Output of a DFT surrogate for possibly hypothetical materials.

HfMn3Sc4 (P63/m), (10-10) surface; ML-RPBE; adsorption energy of OH by RPBE: -2.32 eV
(0001) Na2Sc3Al6Pd15Pb6 surface (P-3m1); ML-r2SCAN; adsorption energy of C by r2SCAN: 4.58 eV
(10-3) Al2CuPoSe7 surface (P2_1/m); ML-RPBE; adsorption energy of OH by RPBE: 0.21 eV
(11-1) ordered Ga2SnTe0.5S0.5As surface (Pc); ML-RPBE; adsorption energy of N by RPBE: 1.21 eV
(10-12) UZr2N3 surface (P-3m1); an ML model of the study of adsorption in HSE06+D4 (starting from r2SCAN's structures); adsorption energy of NH3 by HSE06+D4: -0.84 eV
(112) NbB surface (I4_1/amd); an ML model of the study of adsorption in HSE06+D4 (starting from r2SCAN's structures); adsorption energy of HCOO by HSE06+D4: -2.85 eV
(100) CdNb2O3 surface (P4/mmm); ML-RPBE; adsorption energy of N by RPBE: -1.18 eV
(11-20) Cu2Ge surface (P6_3/mmc); ML-RPBE; adsorption energy of S by RPBE: -0.65 eV
(121) VNiO3 surface (Pnma); ML-r2SCAN; adsorption energy of Cl by r2SCAN: -0.96 eV
(110) SrCoO3 surface (Cmcm); ML-RPBE; adsorption energy of O by RPBE: 2.51 eV
Y4PTe3 (R-3m), (01-18) surface; ML-RPBE; adsorption energy of H by RPBE: -0.02 eV
(100) Ta3ZnSi8 surface (P4/mmm); ML-RPBE; adsorption energy of H by RPBE: -0.39 eV
(110) Hf9Ge5 surface (P4_2/mbc); an ML model of the study of adsorption in HSE06+D4 (starting from r2SCAN's structures); adsorption energy of S by HSE06+D4: -3.88 eV
(10-10) Y3N2 surface (P-3m1); ML-r2SCAN; adsorption energy of H by r2SCAN: -1.35 eV
(001) Ni5Ir2PdW4 surface (I-4m2); an ML model of the study of adsorption in HSE06 (starting from r2SCAN's structures); adsorption energy of H by HSE06: -0.74 eV
(010) ZrSiP2 surface (Pm); an ML model of the study of adsorption in HSE06+D4 (starting from r2SCAN's structures); adsorption energy of H by HSE06+D4: -0.67 eV